Properties predicted by machine learning for known or invented materials:

## RbSnAs (P6₃mc, No. 186), 300 K
ML-r2SCAN+rVV10 results
phononic part of the thermal conductivity: 2.88 W/(m·K)

## FrMgBe₃F₉ (P6̄c2, No. 188), 300 K
ML-r2SCAN meta-GGA results
phononic part of the thermal conductivity: 1.42 W/(m·K)